Estimates from a network trained on simulations (not first-principles results).

Within ML-r2SCAN+rVV10, CuZn(110) on LiF(001) (rock salt structure) (remark: this method failed a lab check) is found to have a work of separation of 0.3 J/m².

Within ML-r2SCAN+rVV10, the Cr(110)/MoB(112) interface (remark: this method failed a lab check) is found to have a work of separation of 4.5 J/m².

Within ML-r2SCAN+rVV10, Ir(001) on WO2(100) (tugarinovite structure) (remark: this method failed a lab check) is found to have a work of separation of 2.7 J/m².

the Sn(100)/ZrC(110) interface was studied in ML-r2SCAN+rVV10 (remark: this method failed a lab check), where its work of separation equals 2.7 J/m².

Pt3Sn(111) on NaCl(001) (rock salt structure) was studied in ML-r2SCAN+rVV10 (remark: this method failed a lab check), where its work of separation equals 0.4 J/m².

Within ML-r2SCAN+rVV10, the Nb(110)/B-terminated MgB₂(101̄4) interface (remark: this method failed a lab check) is found to have a work of separation of 3.7 J/m².

Within ML-r2SCAN+rVV10, the Os(0001)/RuB₂(110) interface (remark: this method failed a lab check) is found to have a work of separation of 4.8 J/m².

Within ML-r2SCAN+rVV10, Mo(110) on C(111) (diamond structure) (remark: this method failed a lab check) is found to have a work of separation of 2.9 J/m².

Within ML-r2SCAN+rVV10, the Ga(010)/LiF(001) interface (remark: this method failed a lab check) is found to have a work of separation of 0.2 J/m².

Bi(0001) on Ta-ended Ta2B(001) (CuAl2 structure) was studied in ML-r2SCAN+rVV10 (remark: this method failed a lab check), where its work of separation equals 2.0 J/m².

Within ML-r2SCAN+rVV10, the La(001)/PdCoO₂(011̄2) interface (remark: this method failed a lab check) is found to have a work of separation of 3.9 J/m².

Within ML-r2SCAN+rVV10, Ir(111) on Pd2Si(0001) (Fe2P structure) (remark: this method failed a lab check) is found to have a work of separation of 3.6 J/m².